# A fitted model's guesses for possibly hypothetical materials

silicon/Sn0.1875Pd0.8125, (110) orientation, at the in-plane lattice constant of GaAs | ML-HSE06 + spin-orbit coupling (remark: this method failed a lab check) | conduction-band edge of Sn0.1875Pd0.8125 above that of Si 0.11 eV
In0.75Al0.25As0.875Sb0.125/Zn0.25Cd0.75S0.4375Te0.5625, (001) orientation, at the in-plane lattice constant of GaSb | ML-HSE06 + spin-orbit coupling (remark: this method failed a lab check) | conduction-band edge of Zn0.25Cd0.75S0.4375Te0.5625 above that of In0.75Al0.25As0.875Sb0.125 0.38 eV
In0.875Ga0.125As0.4375P0.5625/In0.625Al0.375As on GaSb(001) | ML-HSE06 + spin-orbit coupling (remark: this method failed a lab check) | conduction-band edge of In0.625Al0.375As above that of In0.875Ga0.125As0.4375P0.5625 0.22 eV
Al0.75Ga0.25As0.5625P0.4375/germanium, (001) orientation, at the in-plane lattice constant of GaAs | ML-HSE06 + spin-orbit coupling (remark: this method failed a lab check) | conduction-band edge of Ge above that of Al0.75Ga0.25As0.5625P0.4375 0.07 eV
In0.375Ga0.625As/AlP on GaSb(001) | ML-HSE06 + spin-orbit coupling (remark: this method failed a lab check) | conduction-band edge of AlP above that of In0.375Ga0.625As 0.40 eV
Al0.25Ga0.75As/In0.5Ga0.5As0.5Sb0.5, (001) orientation, at the in-plane lattice constant of GaAs | ML-HSE06 + spin-orbit coupling (remark: this method failed a lab check) | conduction-band edge of In0.5Ga0.5As0.5Sb0.5 above that of Al0.25Ga0.75As -0.31 eV
Zn0.4375Mg0.5625Se0.3125Te0.6875/Al0.8125Ga0.1875As0.125Sb0.875, (001) orientation, at the in-plane lattice constant of InAs | ML-HSE06 + spin-orbit coupling (remark: this method failed a lab check) | conduction-band edge of Al0.8125Ga0.1875As0.125Sb0.875 above that of Zn0.4375Mg0.5625Se0.3125Te0.6875 0.13 eV
In0.125Al0.875N/Al0.4375Ga0.5625N, (0001) orientation, at the in-plane lattice constant of GaN | ML-HSE06 + spin-orbit coupling (remark: this method failed a lab check) | conduction-band edge of Al0.4375Ga0.5625N above that of In0.125Al0.875N -0.13 eV
AlAs0.25Sb0.75/In0.9375Ga0.0625As0.4375P0.5625, (001) orientation, at the in-plane lattice constant of Al0.6875Ga0.3125Sb | ML-HSE06 + spin-orbit coupling (remark: this method failed a lab check) | conduction-band edge of In0.9375Ga0.0625As0.4375P0.5625 above that of AlAs0.25Sb0.75 -0.99 eV
AlP/InAs0.3125P0.6875 on InP(001) | ML-HSE06 + spin-orbit coupling (remark: this method failed a lab check) | conduction-band edge of InAs0.3125P0.6875 above that of AlP -0.11 eV
In0.25Al0.75P/In0.125Al0.0625Ga0.8125As0.75P0.25 on GaP(001) | ML-HSE06 + spin-orbit coupling (remark: this method failed a lab check) | conduction-band edge of In0.125Al0.0625Ga0.8125As0.75P0.25 above that of In0.25Al0.75P 0.37 eV
aluminum phosphide/Al0.625Ga0.375P, (001) orientation, at the in-plane lattice constant of InP | ML-HSE06 + spin-orbit coupling (remark: this method failed a lab check) | conduction-band edge of Al0.625Ga0.375P above that of AlP 0.10 eV
In0.5625Ga0.4375As/In0.4375Al0.5625As0.4375P0.5625, (001) orientation, at the in-plane lattice constant of GaAs | ML-HSE06 + spin-orbit coupling (remark: this method failed a lab check) | conduction-band edge of In0.4375Al0.5625As0.4375P0.5625 above that of In0.5625Ga0.4375As 0.62 eV
Hg0.3125Mg0.6875Se/CdS0.4375Se0.5625, (001) orientation, at the in-plane lattice constant of In0.5Al0.5As | ML-HSE06 + spin-orbit coupling (remark: this method failed a lab check) | conduction-band edge of CdS0.4375Se0.5625 above that of Hg0.3125Mg0.6875Se -0.26 eV
In0.3125Ga0.6875As/In0.3125Al0.375Ga0.3125As, (001) orientation, at the in-plane lattice constant of GaAs | ML-HSE06 + spin-orbit coupling (remark: this method failed a lab check) | conduction-band edge of In0.3125Al0.375Ga0.3125As above that of In0.3125Ga0.6875As 0.37 eV
In0.375Ga0.625As/Al0.6875Ga0.3125As0.4375P0.5625, (001) orientation, at the in-plane lattice constant of Al0.875Ga0.125P | ML-HSE06 + spin-orbit coupling (remark: this method failed a lab check) | conduction-band edge of Al0.6875Ga0.3125As0.4375P0.5625 above that of In0.375Ga0.625As 0.14 eV
indium phosphide/aluminum antimonide, (001) orientation, at the in-plane lattice constant of GaP | ML-HSE06 + spin-orbit coupling (remark: this method failed a lab check) | conduction-band edge of AlSb above that of InP -0.09 eV
In0.25Ga0.75As0.5625P0.4375/Al0.25Ga0.75As0.75Sb0.25, (001) orientation, at the in-plane lattice constant of GaAs | ML-HSE06 + spin-orbit coupling (remark: this method failed a lab check) | conduction-band edge of Al0.25Ga0.75As0.75Sb0.25 above that of In0.25Ga0.75As0.5625P0.4375 0.24 eV
Ge/Si0.96875Sn0.03125 on Si(001) | ML-HSE06 + spin-orbit coupling (remark: this method failed a lab check) | conduction-band edge of Si0.96875Sn0.03125 above that of Ge -0.41 eV
AlAs0.25P0.75/Zn0.1875Mg0.8125S, (001) orientation, at the in-plane lattice constant of InP | ML-HSE06 + spin-orbit coupling (remark: this method failed a lab check) | conduction-band edge of Zn0.1875Mg0.8125S above that of AlAs0.25P0.75 0.58 eV
Hg0.3125Mg0.6875S/GaP0.6875Sb0.3125, (001) orientation, at the in-plane lattice constant of In0.0625Ga0.9375As | ML-HSE06 + spin-orbit coupling (remark: this method failed a lab check) | conduction-band edge of GaP0.6875Sb0.3125 above that of Hg0.3125Mg0.6875S 0.62 eV
In0.375Ga0.625As0.3125P0.6875/In0.1875Ga0.8125As0.875P0.125 on In0.15Ga0.85As(001) | ML-HSE06 + spin-orbit coupling (remark: this method failed a lab check) | conduction-band edge of In0.1875Ga0.8125As0.875P0.125 above that of In0.375Ga0.625As0.3125P0.6875 -0.18 eV
Al0.1875Ga0.8125As/magnesium sulfide, (001) orientation, at the in-plane lattice constant of Si0.65625Ge0.21875Sn0.125 | ML-HSE06 + spin-orbit coupling (remark: this method failed a lab check) | conduction-band edge of MgS above that of Al0.1875Ga0.8125As 0.41 eV
In0.1875Ga0.8125Sb/In0.5625Al0.0625Ga0.375As0.5625P0.4375, (001) orientation, at the in-plane lattice constant of InP | ML-HSE06 + spin-orbit coupling (remark: this method failed a lab check) | conduction-band edge of In0.5625Al0.0625Ga0.375As0.5625P0.4375 above that of In0.1875Ga0.8125Sb -0.48 eV